ML-r2SCAN predicts that the CaTe (100) surface (#225) has a surface energy σ of 0.3 J/m2.
ML-r2SCAN gives a neutral v_Ge center in ZrCoGe (#62) (Ge-rich) an energy of formation of 3.7 eV.
ML-r2SCAN gives TiMoAl₂ (#123) a compression modulus of 146 GPa.
ML-r2SCAN, quasi-harmonic to first order predicts that Cu₂MnPt (#225) has a mean linear thermal expansion coefficient at 300 K from r2SCAN of 13 ×10⁻⁶ K⁻¹.
ML-evGW0 predicts that CuMgBeAlS₄ (#14) has a predicted band-gap energy of 4.0 eV.
ML-r2SCAN gives the Au₄SiB (10-12) surface (#156) a surface energy σ of 0.7 J/m2.
ML-r2SCAN predicts that the (10-14) surface of Zr4Sc12NbSi2O5 (P-3m1) has a surface energy σ of 1.5 J/m2.
ML-r2SCAN+rVV10 with HSE06 band edges gives the MgGeN₂ (120)/KAgO₂ (010) [Cmcm] heterojunction, coincidence cell 2 a valence-band offset (MgGeN₂ minus KAgO₂) of 0.1 eV.